Surrogate-model predictions

estimated r2SCAN+rVV10 run on Sr2Sn(001) covered by TaP(101) (remark: this method failed a lab check: work of separation) finished: interface separation energy = 1.78 J/m²
estimated r2SCAN+rVV10 run on Mg3NF3(100) covered by MoN(10-10) (remark: this method failed a lab check: work of separation) finished: interface separation energy = 1.8 J/m²